Formula	Symmetry	Theory	Formation energy per atom [eV atom⁻¹]
Ta3GeSe3	R-3	ML-r2SCAN+rVV10	-0.66
LiZn₄Ga intermetallic	P2₁/m, no. 11	ML-r2SCAN+rVV10	-0.08